{"compound": "As₂Ge₂HfTa", "space_group": "No. 225", "method": "ML-DFT (r2SCAN)", "reflectance (650 nm) [%]": 48.3}
{"compound": "YMn₂Al₂ intermetallic", "space_group": "No. 12", "method": "ML-DFT (r2SCAN)", "reflectance (dip in reflectance) [%]": 47.0}
{"compound": "palladium mercury sulfide (PdHgS₂)", "space_group": "No. 39", "method": "ML-r²SCAN+rVV10 shifted to the HSE06 gap", "onset of direct absorption at 10 per μm [eV]": 2.36}
{"compound": "Sr2PtO4", "space_group": "Cmce", "method": "ML-r²SCAN+rVV10", "volume [Å³ per atom]": 13.9}
{"compound": "sodium indium oxide (NaInO₂)", "space_group": "No. 166", "method": "ML-r²SCAN shifted to the HSE06 gap", "onset of direct absorption at 10 per μm [eV]": 4.71}
{"compound": "MgAg14Al", "space_group": "Amm2", "method": "ML-DFT (r2SCAN)", "rms Fermi velocity [×10⁵ m/s]": 10.7}
{"compound": "Nb3CAl2", "space_group": "P4/mmm", "method": "ML-DFT (r2SCAN)", "hydrostatic bulk modulus [GPa]": 184}
{"compound": "Ag₂Al₂GeTe₆", "space_group": "No. 9", "method": "ML-r²SCAN+rVV10", "universal anisotropy index": 0.55}